## C₁₃H₇CdNO₅ [P-1, no. 2]
ML-r2SCAN+rVV10 results
hole effective mass: 9 m0